Compound, Symmetry, Theory, Resistivity times mean free path [×10⁻¹⁶ Ω m²]
tetragonal strontium magnesium silicide SrMg2Si2, #129, ML-r2SCAN meta-GGA, 30.5
tetragonal intermetallic Hf2Pd3Mg, #99, ML-r2SCAN meta-GGA, 16.3
Zr6GaAl5, Cmmm, ML-r2SCAN meta-GGA, 11.7
Tb8Ir5Si12, C2/m, ML-r2SCAN meta-GGA, 32.2
ZrPtLa11, C2/m, ML-r2SCAN meta-GGA, 26.8
LiV3Rh4Sb3Te, P-43m, ML-r2SCAN meta-GGA, 40.3
monoclinic lanthanum bismuth oxide La5BiO4, #12, ML-r²SCAN+rVV10, 23.8
tetragonal calcium nickel copper arsenide Ca2Ni3CuAs4, #115, ML-r2SCAN meta-GGA, 17.3
orthorhombic ordered Ta0.5Nb0.5Pd2, #47, ML-r2SCAN meta-GGA, 9.5
Co3Ga4Al, P-4n2, ML-r2SCAN meta-GGA, 58.4
LaPtSi, Pnma, ML-r2SCAN meta-GGA, 18.1
orthorhombic intermetallic Co2Pd3Ga9, #63, ML-r2SCAN meta-GGA, 19.8
orthorhombic intermetallic TaPtAuIn, #44, ML-r2SCAN meta-GGA, 16.0
Y2GaSiPd2, P4/m, ML-r2SCAN meta-GGA, 18.8
Y2Ni3IrSi4, P4mm, ML-r2SCAN meta-GGA, 13.1
orthorhombic rubidium tungsten oxide RbW2O6, #51, ML-r2SCAN meta-GGA, 45.1
hexagonal Sc3SbN2, #194, ML-r2SCAN meta-GGA, 13.5
Ta4Te3Rh2S9, P4/mmm, ML-r²SCAN+rVV10, 40.6
hexagonal vanadium cobalt gallium carbide V4CoGaC2, #187, ML-r2SCAN meta-GGA, 24.6
tetragonal intermetallic Mg2Pd2Bi, #127, ML-r2SCAN meta-GGA, 12.6
tetragonal intermetallic Ti2Pd9Zn, #123, ML-r2SCAN meta-GGA, 16.8
orthorhombic calcium chromium silicide Ca4Cr3Si, #25, ML-r2SCAN meta-GGA, 42.7
hexagonal intermetallic Ca14NiSn, #187, ML-r2SCAN meta-GGA, 37.6
orthorhombic intermetallic MgRh2Fe, #63, ML-r2SCAN meta-GGA, 15.8
tetragonal intermetallic GaTi4Cu, #123, ML-r2SCAN meta-GGA, 15.0
tetragonal intermetallic Ti2Zn9Al, #123, ML-r2SCAN meta-GGA, 15.2
Ca3InGa3, C2/m, ML-r2SCAN meta-GGA, 26.5
tetragonal Sr3Zn4Si3Ni4Ru4, #82, ML-r2SCAN meta-GGA, 25.6
rhombohedral lanthanum rhodium silicide LaRh3Si7, #167, ML-r2SCAN meta-GGA, 103
tetragonal tantalum germanide Ta3Ge2, #127, ML-r2SCAN meta-GGA, 15.2
tetragonal intermetallic Ba2Pd4BiSn3, #115, ML-r²SCAN+rVV10, 17.7
monoclinic intermetallic Ta28Cu7Mo2Pd10, #11, ML-r2SCAN meta-GGA, 21.2